Q: What does ML-r2SCAN+U give for the (100) surface of YTaNb2O6 (C2221) (from the bulk band edges)?
A: The ionization energy is 3.19 eV.